Predictions of a model fitted to DFT (not simulated directly).

## LaSiAlO₅ (P3₁)
ML-r2SCAN + SOC results
conduction-band spin splitting: 1.8 meV

## SbTeCl (C2/m)
ML-r2SCAN+rVV10 results
predicted V(∂E_g^dir/∂V): 1.35 eV

## V₆CuP₂ (P6̄2m)
ML-DFT (r2SCAN) results
minimum Drude plasma frequency over polarization directions: 1.76 eV

## Y2Ni3Si5 (Ibam)
ML-DFT (r2SCAN) results
single-crystal elastic constant C12: 101 GPa

## MgNiSiO4 (Pnma), at 300 K
ML-r2SCAN+U results
c-axis lattice thermal conductivity: 12.7 W m⁻¹ K⁻¹

## Zr₃NbRh₂ (P4/mmm)
ML-DFT (r2SCAN) results
T_Debye: 270 K

## RbBa2Cl5 (I4/mcm), (001) surface
ML-r2SCAN+rVV10 results
mean of the two principal surface stresses (tension positive): 0.05 N/m

## Ca₈Ga₃F₂₅ (P3̄m1)
ML-hybrid DFT (HSE06) results
n: 1.464